Estimated by a model fitted to DFT

* Si2N2O in Cmc21, O on N's site next to W on Si's site: ML-estimated HSE complex binding energy ((O_{N}–W_{Si})^2+ formed from O_{N}^+ + W_{Si}^+, positive if bound) -0.43 eV
* corundum (aluminum(III) oxide), La-Sb pair (La_{Al}–Sb_{Al}): estimated HSE complex binding energy ((La_{Al}–Sb_{Al})^3+ formed from La_{Al}^+ + Sb_{Al}^2+, positive if bound) -0.32 eV
* 2H-WSe2 in P63/mmc, P on Se's site next to interstitial Fe: ML-estimated HSE complex binding energy (Fermi level at the valence band maximum, positive if bound) 1.02 eV
* diamond-cubic elemental silicon, In_{i} migration, 3+ charge state: ML-predicted r²SCAN migration barrier 1.22 eV
* 3C-SiC in F-43m, interstitial Be next to interstitial O: ML-predicted HSE complex binding energy (neutral pair from neutral constituents, positive if bound) 0.99 eV
* zinc-blende GaAs in F-43m, Ti on Ga's site next to W on Ga's site: estimated HSE (remark: shallow levels aren't counted) (2+/+) double donor level above the valence band 0.44 eV
* zircon-type hafnium(IV) silicate, N-Mn pair (N_{O}–Mn_{i}): ML-HSE (remark: shallow levels aren't counted) acceptor ionization energy (0/-) 5.3 eV
* CdTe in F-43m, Ti migration by the interstitial mechanism, zinc-blende, charge +1: ML-estimated HSE migration barrier 1.1 eV
* InGaAs2 in P-4m2, Ti migration by the interstitial mechanism, ordered zinc-blende, charge +4: estimated HSE migration barrier 1.55 eV
* monoclinic hafnium(IV) oxide in P21/c, #14, Se-Li pair (Se_{O}–Li_{i}): estimated HSE (remark: shallow levels aren't counted) (7+/5+) transition level above the valence band 0.53 eV
* cubic carbon (C) in Fd-3m, #227, Mg-N pair (Mg_{C}–N_{i}): ML-predicted HSE complex binding energy (Fermi level in the middle of the gap, positive if bound) 3.71 eV
* quartz-type germanium(IV) oxide, Cu-vacancy pair (Cu_{Ge}–V_{Ge}): estimated HSE (remark: shallow levels aren't counted) donor ionization energy (+/0) 4.46 eV
* zinc-blende gallium monophosphide, Cd_{i} migration, 2+ charge state: ML-estimated r²SCAN migration barrier 0.69 eV
* beta-gallium sesquioxide in C2/m, #12, Ga-Sb pair (Ga_{O}–Sb_{Ga}): ML-predicted HSE (remark: shallow levels aren't counted) (7+/5+) transition level above the valence band 0.8 eV
* cubic yttrium sesquioxide in Ia-3, #206, vacancy-Co pair (V_{Y}–Co_{i}): ML-HSE (remark: shallow levels aren't counted) (2+/0) transition level below the conduction band 4.59 eV
* tetragonal strontium titanium trioxide in I4/mcm, #140, B-In pair (B_{Ti}–In_{Ti}): surrogate HSE complex binding energy (Fermi level at the host's own trapped hole's level, positive if bound) 0.35 eV
* rhombohedral lanthanum aluminium oxide in R-3c, #167, B-Lu pair (B_{La}–Lu_{Al}): ML-predicted HSE complex binding energy ((B_{La}–Lu_{Al})^3+ formed from B_{La}^2+ + Lu_{Al}^+, positive if bound) 0.8 eV
* ceria (ceric oxide), I-P pair (I_{O}–P_{Ce}): ML-HSE (remark: shallow levels aren't counted) (6+/4+) transition level below the conduction band 3.26 eV
* bixbyite In2O3 in Ia-3, Ca on In's site next to Sn on In's site: ML-predicted HSE complex binding energy ((Ca_{In}–Sn_{In})^0 formed from Ca_{In}^- + Sn_{In}^+, positive if bound) 0.47 eV
* w-aluminium nitride, Ge-Cl pair (Ge_{Al}–Cl_{i}): surrogate HSE complex binding energy ((Ge_{Al}–Cl_{i})^0 formed from Ge_{Al}^+ + Cl_{i}^-, positive if bound) 0.8 eV
* fcc nickel, Ni-vacancy-assisted migration of Ni-site Cd: ML-estimated r²SCAN migration barrier 1.34 eV
* diamond-cubic Ge in Fd-3m, C on Ge's site next to Sb on Ge's site: surrogate HSE complex binding energy (Fermi level in the middle of the gap, positive if bound) -0.05 eV
* BeO in P63mc, W migration by the vacancy mechanism, wurtzite, on Be's site, paired with a vacancy of Be, charge 0: estimated r²SCAN migration barrier 2.78 eV
* cubic boron nitride (BN) in F-43m, #216, O-W pair (O_{N}–W_{B}): estimated HSE complex binding energy ((O_{N}–W_{B})^4+ formed from O_{N}^+ + W_{B}^3+, positive if bound) -2.56 eV
* rhombohedral yttrium oxide fluoride, S_{i} migration, neutral charge state: ML-estimated HSE migration barrier 1.09 eV
* α-quartz silicon(IV) oxide in P3221, #154, Ga-Lu pair (Ga_{Si}–Lu_{Si}): surrogate HSE (remark: shallow levels aren't counted) donor ionization energy (+/0) 7.02 eV
* HfZrO4 in Pc, Ge on Zr's site next to Sc on Hf's site, an ordered alloy: ML-estimated HSE complex binding energy ((Ge_{Zr}–Sc_{Hf})^3- formed from Ge_{Zr}^2- + Sc_{Hf}^-, positive if bound) -0.14 eV
* zinc-blende ZnSe, Zn-vacancy-assisted migration of Zn-site Ag, 3- charge state: ML-r²SCAN migration barrier 1.39 eV
* 2H-tungsten(IV) sulfide in P63/mmc, #194, Cd-Ge pair (Cd_{W}–Ge_{W}): ML-estimated HSE (remark: shallow levels aren't counted) (-/2-) double acceptor level below the conduction band 0.96 eV
* molybdenite (moly disulfide) in P63/mmc, #194, Al-Zr pair (Al_{Mo}–Zr_{Mo}): ML-HSE (remark: shallow levels aren't counted) (-/2-) double acceptor level above the valence band 0.19 eV
* zinc-blende SiGe in F-43m, interstitial Cu next to interstitial Li, an ordered alloy: estimated HSE complex binding energy ((Cu_{i}–Li_{i})^2+ formed from Cu_{i}^+ + Li_{i}^+, positive if bound) -0.1 eV
* wurtzite gallium mononitride, Fe_{i} migration, neutral charge state: ML-estimated r²SCAN migration barrier 0.91 eV